{"compound": "RuTaO4", "space_group": "I4_1md", "method": "ML-r2SCAN", "formation enthalpy [eV/atom]": -2.22}
{"compound": "InxAl1−xP (x = 0.5625)/In0.3125Ga0.6875As0.9375P0.0625 heterostructure, coherently strained to (001)-oriented AlAs", "method": "ML-HSE06 with spin–orbit coupling", "remark": "this method failed a lab check", "valence band offset ΔE_v (positive if lower in the second layer) [eV]": -0.79}